We used a machine-learned model to estimate what the named method would give for every value below; these are not calculations or measurements. Some random noise has been added.

Turning to Ag(001) on Ta-terminated Ta2AlC(0001) (211 MAX structure) with an amount of B equivalent to 1.09 ML where the two meet (remark: not checked against measurements), the surrogate r2SCAN meta-GGA relaxed work of adhesion amounts to 2.24 J/m².
Surrogate r2SCAN+rVV10 predicts the relaxed work of separation for Rh(001) on TiO2(110) (rutile structure) with C at a coverage of 0.59 ML trapped beneath the film (remark: this method failed a lab check: a work of adhesion's change between two substrates) to be 1.1 J/m².
The predicted work of separation (relaxed, with the impurity staying on whichever surface gives the lower energy) for Au(001) on MgO(001) (rock salt structure) with F at a coverage of 0.30 ML trapped beneath the film (remark: not checked against measurements), using surrogate r2SCAN meta-GGA, is 0.8 J/m².
Within the surrogate r2SCAN+rVV10 approximation, the relaxed separation work (lower of the values for leaving the impurity on the film or on the substrate) for the Cu(111)/HfSiO4(101) (zircon structure) stack with Cr at an areal density of 5.7 nm^-2 between the layers (remark: this method failed a lab check: a work of adhesion's change between two substrates) takes the value 1.8 J/m².
For reference, the surrogate r2SCAN meta-GGA relaxed work of adhesion for a layer of In(101) on a substrate of TiSi2(010) (C54 structure) with 3.7e14 Cl atoms per square centimetre sandwiched between them (remark: not checked against measurements) is 0.6 J/m².
Evaluating the work of adhesion (energy per area to part the interface into relaxed surfaces, leaving the impurity where the energy is lower) for the Ca(111)-on-Ti-terminated Ti2AlC(0001) (211 MAX structure) interface carrying Si at a dose of 8.3e14 cm^-2 (remark: this method has passed no lab check, and failed one on pairs that react) with surrogate r2SCAN+rVV10 gives about 2.5 J/m².
Surrogate r2SCAN meta-GGA separation energy per unit area (after relaxation, impurity kept on the side that minimizes the energy) for an interface holding 9.8 atoms of B per square nanometre between Bi(0001) and YOF(0001) (rhombohedral oxyfluoride structure) (remark: not checked against measurements): 0.1 J/m².
With surrogate r2SCAN meta-GGA, the interfacial work of separation for the Au(001)/TaB(101) (CrB structure) interface with O impurities at 7.6e14 cm⁻² (remark: not checked against measurements) is about 0.6 J/m².
